Machine-learning estimates, not calculations

The O<sub>Si</sub>–F<sub>i</sub> pair in 4H-SiC (P6<sub>3</sub>mc) was studied in ML-estimated HSE, where its association energy (E<sub>F</sub> at midgap, energy released on pairing) equals 2.46 eV.

The Mn<sub>Hf</sub>–Ta<sub>Hf</sub> pair in zircon-type HfSiO<sub>4</sub> was studied in ML-HSE (remark: shallow levels aren't counted), where its (-/2-) double acceptor level above the valence band equals 5.46 eV.

Germanium diffusing interstitially in θ-Al<sub>2</sub>O<sub>3</sub> (C2/m) (q=-2) was studied in ML-r²SCAN, where its migration barrier equals 0.62 eV.

Within estimated HSE, diffusion of zinc-site manganese via zinc vacancies in ZnTe (q=-3) is found to have a migration barrier of 1.27 eV.

The B<sub>Al</sub>–Se<sub>N</sub> pair in AlN was studied in ML-estimated HSE, where its association energy (B<sub>Al</sub>[0] + Se<sub>N</sub>[0] → (B<sub>Al</sub>-Se<sub>N</sub>)[0], energy released on pairing) equals 1.35 eV.

Within ML-estimated HSE, the B<sub>Ge</sub>–Ni<sub>i</sub> pair in Ge (remark: shallow levels aren't counted) is found to have a (0/-) acceptor level above the valence band of 0.12 eV.

Vanadium migration by the interstitial mechanism in ZnS (F-43m) (zinc-blende, charge +1) was studied in estimated r²SCAN, where its migration barrier equals 1.01 eV.

Sn on C's site next to interstitial Co in C (Fd-3m) was studied in ML-predicted HSE, where its association energy (neutral defects, energy released on pairing) equals 0.3 eV.

Within surrogate HSE, the Ca<sub>Hf</sub>–Te<sub>O</sub> pair in monoclinic HfO<sub>2</sub> (P2<sub>1</sub>/c) (remark: shallow levels aren't counted) is found to have a (4+/2+) transition level above the valence band of 1.41 eV.

Ge on In's site next to Sc on In's site in bixbyite In2O3 (Ia-3) was studied in surrogate HSE, where its association energy (Fermi level at the host's own trapped hole's level, energy released on pairing) equals -0.05 eV.

Within ML-predicted r²SCAN, diffusion of tantalum-site magnesium via tantalum vacancies in rock-salt TaC (Fm-3m) is found to have a migration barrier of 4.64 eV.

The Se<sub>O</sub>–Cr<sub>i</sub> pair in cubic Sc<sub>2</sub>O<sub>3</sub> was studied in estimated HSE (remark: shallow levels aren't counted), where its (5+/3+) transition level above the valence band equals 0.92 eV.

Within ML-predicted r²SCAN, diffusion of cadmium-site tin via cadmium vacancies in CdTe (q=-2) is found to have a migration barrier of 1.4 eV.

Within ML-HSE, the Au<sub>Si</sub>–Pd<sub>Si</sub> pair in Si is found to have an association energy (Au<sub>Si</sub>[-] + Pd<sub>Si</sub>[-] → (Au<sub>Si</sub>-Pd<sub>Si</sub>)[2-], energy released on pairing) of 1.37 eV.

The Li<sub>i</sub>–O<sub>i</sub> pair in HfZrO<sub>4</sub> (Pc) (an ordered alloy) was studied in ML-estimated HSE (remark: shallow levels aren't counted), where its (2+/+) double donor level above the valence band equals 0.63 eV.

Carbon diffusing interstitially in garnet Y<sub>3</sub>Al<sub>5</sub>O<sub>12</sub> (Ia-3d) (q=+4) was studied in ML-estimated r²SCAN, where its migration barrier equals 1.48 eV.

Within surrogate HSE, the As<sub>Ti</sub>–Ba<sub>Ti</sub> pair in tetragonal SrTiO<sub>3</sub> is found to have an association energy (As<sub>Ti</sub>[0] + Ba<sub>Ti</sub>[2-] → (As<sub>Ti</sub>-Ba<sub>Ti</sub>)[2-], energy released on pairing) of 0.11 eV.

Y on B's site next to Zn on B's site in cubic BAs (F-43m) was studied in estimated HSE, where its association energy (E<sub>F</sub> at the VBM, energy released on pairing) equals 0.27 eV.

Within ML-HSE, the As<sub>O</sub>–Sr<sub>La</sub> pair in hexagonal La<sub>2</sub>O<sub>3</sub> (P-3m1) (remark: shallow levels aren't counted) is found to have a (2+/0) transition level above the valence band of 2.32 eV.

Within ML-predicted HSE, the O<sub>Si</sub>–N<sub>i</sub> pair in alpha-quartz SiO<sub>2</sub> (remark: shallow levels aren't counted) is found to have a (2-/3-) triple acceptor level above the valence band of 6.72 eV.

Within estimated HSE, Fe on Zr's site next to interstitial N in monoclinic ZrO2 (P21/c) is found to have an association energy (Fe<sub>Zr</sub>[2-] + N<sub>i</sub>[-] → (Fe<sub>Zr</sub>-N<sub>i</sub>)[3-], energy released on pairing) of 0.01 eV.

Within surrogate HSE, the Se<sub>O</sub>–N<sub>i</sub> pair in monoclinic Ga<sub>2</sub>O<sub>3</sub> is found to have an association energy (Se<sub>O</sub>[2+] + N<sub>i</sub>[2+] → (Se<sub>O</sub>-N<sub>i</sub>)[4+], energy released on pairing) of -0.95 eV.

Sulfur diffusing interstitially in cuprite Cu<sub>2</sub>O (Pn-3m) (q=0) was studied in ML-estimated r²SCAN, where its migration barrier equals 0.5 eV.

Within ML-predicted HSE, Al on Si's site next to Sc on Si's site in ZrSiO4 (I41/amd) (remark: shallow levels aren't counted) is found to have a (-/2-) double acceptor level above the valence band of 1.23 eV.

Mo migration by the interstitial mechanism in BeO (P63mc) (wurtzite, charge +3) was studied in ML-r²SCAN, where its migration barrier equals 2.24 eV.

Vanadium diffusing interstitially in ordered zinc-blende SiGe (F-43m) (q=+3) was studied in ML-predicted r²SCAN, where its migration barrier equals 1.26 eV.

The As<sub>Ga</sub>–Sb<sub>Ga</sub> pair in GaAs was studied in ML-estimated HSE, where its association energy (As<sub>Ga</sub>[0] + Sb<sub>Ga</sub>[2+] + 2 e⁻ → (As<sub>Ga</sub>-Sb<sub>Ga</sub>)[0], energy released on pairing) equals 0.32 eV.

The Al<sub>B</sub>–Ta<sub>B</sub> pair in hexagonal BN was studied in ML-HSE (remark: shallow levels aren't counted), where its (+/0) donor level above the valence band equals 3.06 eV.

Within surrogate HSE, the Ga<sub>Mo</sub>–O<sub>S</sub> pair in 2H-MoS<sub>2</sub> (remark: shallow levels aren't counted) is found to have a (-/2-) double acceptor level above the valence band of 0.58 eV.

Within estimated HSE, As on Zn's site next to Sn on Zn's site in wurtzite ZnO (P63mc) (remark: shallow levels aren't counted) is found to have a (2+/+) double donor level above the valence band of 2.13 eV.

Within ML-HSE, the Zr<sub>Ga</sub>–Ga<sub>i</sub> pair in GaN is found to have an association energy (Zr<sub>Ga</sub>[+] + Ga<sub>i</sub>[3+] → (Zr<sub>Ga</sub>-Ga<sub>i</sub>)[4+], energy released on pairing) of -0.98 eV.

Vanadium migration by the interstitial mechanism in TiO2 (P42/mnm) (rutile, charge +2) was studied in ML-estimated HSE, where its migration barrier equals 1.59 eV.